{"formula": "a-Hf0.62Al0.33Sc0.05O1.81", "xc": "ML-r2SCAN with HSE06's shift", "remark": "a learned potential made the glass; this method failed a lab check", "predicted Tauc gap [eV]": 5.63}
{"formula": "Ba6Zn2N", "sg": "C2/m", "xc": "ML-DFT-r2SCAN", "shear modulus [GPa]": 5.5}
{"formula": "Rh", "sg": "I4_1/amd", "case": "dilute solid solution of manganese", "xc": "ML-DFT-r2SCAN", "heat of solution from its element [eV]": -0.82}
{"formula": "CsRb(NH2)2", "sg": "Pm", "case": "Rb migration by the vacancy mechanism, charge: 3, path: the easiest", "xc": "ML-HSE06 on a learned potential's paths", "migration barrier [eV]": 0.37}